ML estimates for possibly hypothetical materials:

## La₂Ir₃Al₅ (Ibam)
ML-r2SCAN results
shear elastic modulus: 48.9 GPa